Formula & Symmetry & Method & Plasma energy in r2SCAN [eV] \\
\hline
tetragonal Zr$_7$Fe$_{30}$Ni$_{34}$Pt$_3$ & P4/mbm & an ML model of the bands' velocities (r²SCAN, with PBEsol's spin-orbit correction) & 2.81 \\